Machine-learning estimates, not calculations

{"compound": "Si-I", "system": "Ni_i–Mo_Si center", "method": "ML-HSE", "remark": "shallow levels aren't counted", "charge-state transition level (+/0) referenced to the VBM [eV]": 0.79}